Crystal & Symmetry & Case & Theory & Surface energy σ [J m⁻²] \\
\hline
Au2BaSe2 & I41/amd & (100) slab & ML-r2SCAN+rVV10 & 0.5 \\